Estimates only: a machine-learned model predicted what each named method would give, and no value below is a calculation or measurement. Some random noise has been added.

ML-predicted HSE06 | As at a site normally held by Mo immediately neighbouring an empty Mo lattice site in MoS2 (P63/mmc) | binding energy (energy released when two neutral defects form a neutral pair) | about 0.62 eV
In the case of substitutional Br on the N site with the Br-on-N substitution as its nearest neighbour in wurtzite GaN, the binding energy (neutral pair relative to its separate neutral parts, positive if bound) from ML-predicted HSE06 is -0.5 eV.
Question: For C at an interstitial site next to substitutional Y on the Zr site in Hf0.5Zr0.5O2 in hafnia's polar orthorhombic form, with Hf and Zr in alternate (001) planes (remark: all defects neutral), what is the pair binding energy in ML-predicted HSE06? Answer: 2.0 eV.
With ML-predicted HSE06, the defect-defect binding energy for a defect pair in In2O3 (Ia-3) with Pt substituting for In next to the Li_i defect (remark: all defects neutral) is 0.0 eV.
What does ML-predicted HSE06 give for the pair binding energy (neutral charge states, negative if unbound) of the Cr adatom immediately neighbouring a single vanadium adatom in monolayer MoSe2? 1.89 eV.
Within the ML-predicted HSE06 approximation, the binding energy for interstitial Na as a nearest neighbour of a single C atom replacing S in MoS2 (P63/mmc) (remark: all defects neutral) takes the value about 1.78 eV.
Result for one Pt atom in an interstitial position and one Sb atom in place of a host As atom in adjacent positions in the GaAs (F-43m) lattice, ML-predicted HSE06 level, pair binding strength (energy by which the neutral pair lies below its separate neutral constituents): 0.32 eV.
According to ML-predicted HSE06, the pair binding energy for a defect pair in In0.5Ga0.5As, with In and Ga in alternate (001) planes (the real alloy is mostly random) with interstitial Ni next to interstitial Zn (remark: all defects neutral) equals 0.83 eV.
ML-predicted HSE06 predicts the defect-pair binding energy for the Sn_B substitutional defect and a single S atom replacing N side by side in bulk hexagonal BN (remark: all defects neutral) to be about 3.1 eV.
Note that the ML-predicted HSE06 pair stabilization energy (energy saved by combining two neutral defects into a neutral complex) for C on the O sublattice next to Sb on the Zn sublattice in wurtzite ZnO is 4.2 eV.
The binding energy (cost of moving the two defects far apart, all species neutral) obtained with ML-predicted HSE06 for the nearest-neighbour configuration of one Se atom in place of a host As atom and one H atom in an interstitial position in zinc-blende BAs is 0.8 eV.
Using ML-predicted HSE06, we find that the neutral-pair binding energy for a pair of adjacent defects in Ga2O3 (C2/m) comprising Pd occupying one Ga site and vanadium at an interstitial site is 2.84 eV.
Turning to the centre in TiO2 (P42/mnm) resulting from the capture of Nb at an interstitial site by an empty O lattice site, the ML-predicted HSE06 neutral-state binding energy amounts to -0.5 eV.
What does ML-predicted HSE06 give for the binding energy (cost of moving the two defects far apart, all species neutral) of the nearest-neighbour configuration of Mn occupying one Zr site and a vacancy left by a missing O atom in ZrSiO4? 3.7 eV.
Question: For β-Ga2O3 with Sn occupying one Ga site sitting right next to Pd at an interstitial site, what is the binding energy (cost of moving the two defects far apart, all species neutral) in ML-predicted HSE06? Answer: about 0.6 eV.
